Surrogate-model predictions for possibly hypothetical materials (not first-principles results).

With ML-r2SCAN+rVV10, we obtain for SrTe (100) deposited on RbO (001), lattice match 2 an interface dipole potential of 1.08 eV.

Calculations on Ca2Ga4SnGe3 (space group P-4m2) with ML-r²SCAN yield a N(E_F) including spin-orbit coupling of 0.277 per eV per atom.

With ML-r²SCAN, we obtain for Ag2BiCuF8 (space group P-1, no. 2) a R(633 nm) of 9.0 %.

With ML-r²SCAN, we obtain for Rb4CaZn3F12 (space group Im-3m) a highest long-wavelength LO phonon frequency ω_LO of 496 1/cm.

Calculations on Tl2InNbO7 (space group P21/m) with ML-r²SCAN yield an electron effective mass along the c axis of 0.30 mₑ.

With ML-HSE06 + SOC, we obtain for In0.4375Al0.5625Sb/In0.6875Ga0.3125As0.375Sb0.625 on InAs0.625P0.375(001) a predicted energy gap of the first layer of 0.95 eV.

Calculations on Pd2O2F3 (space group C2/c, no. 15) with ML-r²SCAN yield a 13 component of the elastic stiffness tensor in Voigt notation of 88 GPa.

With ML-r2SCAN+rVV10, we obtain for C21H21ClTi (space group R3, no. 146) an electron DOS effective mass of 15.5 mₑ.

Calculations on Ra3CdGe2O8 (space group P-3m1, no. 164) with ML-r²SCAN yield an effective mass of conduction electrons within the a–b plane of 0.32 mₑ.

With ML-r2SCAN+rVV10 shifted to the HSE06 gap, we obtain for C4H4BrN2TlO3 (space group C2/c, no. 15) a Δn (long-wavelength limit) of 0.234.

Calculations on Li2ZnSi2O6 (space group Fdd2, no. 43) with ML-r²SCAN yield an intensity of the strongest IR band of 920 km/mol.

Calculations on BaMgTiZrO6 (space group F-43m) with ML-r²SCAN yield an electron DOS effective mass of 3.8 mₑ.